Estimated by a model fitted to DFT

formula; case; functional; result
AlN; Co atom at an interstitial site with charge +3, wurtzite; surrogate r2SCAN; migration barrier 2.76 eV
rutile TiO2; C_Ti-Li_i pair; estimated HSE06; charge-conserving binding energy for C_Ti(-2) + Li_i(+1) → C_Ti–Li_i(-1) 0.63 eV